Calculated results with some random noise added

When diffusion of interstitial germanium in wurtzite AlN [P63mc] (+4 charge state) is calculated with approximate r2SCAN (remark: In r2SCAN a form with the displaced host atom further from the guest, or the host further rearranged, lies up to 0.5 eV below the lowest compact form), the migration barrier in the (0 0 1) plane is 2.28 eV.

When diffusion of interstitial molybdenum in garnet Y3Al5O12 [Ia-3d] (+2 charge state, unpaired electrons: 2) is calculated with approximate r2SCAN, the E_mig for 3D diffusion is 1.47 eV.